Properties predicted by machine learning for materials that may not exist

With ML-r²SCAN, we obtain for NaBiF4 (No. 108) an electron effective mass of 1.06 m_e.

Calculations on K3RaLiP2 (No. 4) with ML-r2SCAN+rVV10 yield an electron effective mass of 0.257 m_e.

Calculations on Ca2K2IrO6 (No. 12) with ML-r²SCAN yield an electron effective mass of 9.3 m_e.

With ML-r2SCAN+rVV10, we obtain for Rb2SiTeSeS (C2/m) an electron effective mass of 0.99 m_e.

With ML-r2SCAN+rVV10, we obtain for TeClF3 (No. 2) an electron effective mass of 1.66 m_e.

Calculations on TlCr(SeO3)2 (No. 33) with ML-r2SCAN+U yield an electron effective mass of 1.83 m_e.

With ML-r2SCAN+rVV10, we obtain for BaSe (Pm-3n) an electron effective mass of 0.45 m_e.

Calculations on Hf2Ti3GeO12 (No. 7) with ML-r²SCAN yield an electron effective mass of 5.7 m_e.

With ML-r²SCAN, we obtain for Y2WO6 (No. 12) an electron effective mass of 2.75 m_e.

With ML-r2SCAN+rVV10, we obtain for FrRb2Ag3Sb2 (No. 166) an electron effective mass of 0.30 m_e.

With ML-r²SCAN, we obtain for RbSrSi2NH6F22 (No. 1) an electron effective mass of 19.5 m_e.

With ML-r²SCAN, we obtain for TiAg2Ge2IrO9 (No. 129) an electron effective mass of 10.0 m_e.

Calculations on CaLaAl3O7 (No. 4) with ML-r²SCAN yield an electron effective mass of 0.52 m_e.

With ML-r2SCAN+rVV10, without spin-orbit coupling, over all directions, we obtain for AgMg2InTe4 (I-42m) an electron effective mass of 0.175 m_e.

Calculations on C15H14Br2N2O3 (P-1) with ML-r2SCAN+rVV10 yield an electron effective mass of 7.6 m_e.

With ML-r²SCAN, we obtain for WSi15F64 (No. 215) an electron effective mass of 22.8 m_e.